Surrogate-model predictions

[estimated HSE06] wurtzite AlN, one Fe atom in place of a host Al atom next to a single C interstitial: binding energy of the pair in charge state -1 = 1.32 eV
[estimated HSE06] diamond, Al_C substitutional defect in the first coordination shell of an extra N atom between lattice sites: complex binding energy for total charge +2 = 2.41 eV
[ML-HSE06] 4H-SiC, Cr_i-H_i pair: binding energy (positive if they attract) (between neutral defects) = 2.79 eV
[ML-predicted HSE06] monoclinic HfO2, first-neighbour pair formed by substitutional Y on the Hf site and a vacancy left by a missing Hf atom: pair binding energy (Y_Hf(-1) + v_Hf(-2) → Y_Hf–v_Hf(-3)) = 0.09 eV
[estimated HSE06] wurtzite GaN, substitutional Ba on the Ga site next to substitutional Mg on the Ga site: Fermi-level-dependent binding energy at the conduction band's bottom = -0.35 eV
[estimated HSE06] bixbyite In2O3 (Ia-3), P at a site normally held by In with Mg at a site normally held by In as its nearest neighbour: charge-conserving binding energy for Mg_In(0) + P_In(+2) → Mg_In–P_In(+2) = 0.75 eV
[ML-predicted HSE06] HfZrO4 (Pc), In-on-Zr substitution as a nearest neighbour of the Be-on-Hf substitution, an ordered alloy: neutral-state association energy = 1.23 eV
[estimated HSE06] 2H-MoS2 (P63/mmc), carbon on the molybdenum site next to an extra, interstitial nitrogen atom: binding energy in the neutral charge state = 2.17 eV